Surrogate-model predictions for possibly hypothetical materials.

Crystal; Space group; System; Functional; Remark; Result
AuLa₂Si; Amm2, orthorhombic; -; ML-r2SCAN meta-GGA; -; estimated band gap Eg 0.0 eV
ZrGa₂ contact to diamond (110); -; -; ML-r2SCAN with HSE06 band edges; this method failed a lab check; n-type Schottky barrier 4.3 eV
KBr (110) with a Bi (0001) overlayer, fit 3; -; -; ML-r2SCAN+rVV10; this method failed a lab check; separation work 0.2 J/m^2
(112̄)-oriented C₁₅H₁₂N₄O surface; P1̄, triclinic; from the bulk band edges; ML-r2SCAN meta-GGA; -; ionization potential 5.5 eV
amorphous 42.5La₂O₃-42.5SiO₂-15Sc₂O₃ (mol%); -; -; an ML model of a learned potential; -; mass density (ρ) 5.0 g/cm³
Y3Pd2Au3; P4/mmm; -; ML-r2SCAN+rVV10; -; estimated band gap Eg 0.0 eV
I41/amd ZrSiO4(110) on P63/mmc GaS(0001); -; -; ML-r2SCAN+rVV10 with HSE06 band edges; -; VBO (ZrSiO₄ − GaS) -3.4 eV
amorphous 75Ta₂O₅-25Ga₂O₃ (mol%); -; -; ML-r2SCAN with HSE06's shift; "a learned potential made the glass; this method failed a lab check"; estimated optical band gap (Tauc) 4.8 eV
Cu₃YP₂; P3̄m1, trigonal; -; ML-r2SCAN meta-GGA; -; average linear thermal expansion coefficient at room temperature 16 ppm/K
(001)-oriented Sn₂Zr₃Sc surface; P4̄m2, tetragonal; -; ML-DFT (PBEsol); -; surface energy per unit area 1.2 J/m^2
crystalline HfWC₂ deposited on ZrO₂; -; -; ML-r2SCAN meta-GGA; "a learned potential made the glass; this method failed a lab check"; effective work function (EWF) 3.9 eV
Cd₂CaTe₂S; Cmc2₁, orthorhombic; Te vacancy, in the growth limit that most favours this defect; ML-r2SCAN+rVV10 with HSE06 band edges; further charges may be stable; defect formation enthalpy with the Fermi energy at midgap 1.7 eV